Approximate values from a learned model (not calculations).

MgAuZn (Cmcm)
functional: ML-r²SCAN
predicted band gap: 0.0 eV

CuCoSiS4 (Imma)
functional: ML-r²SCAN
predicted band gap: 0.7 eV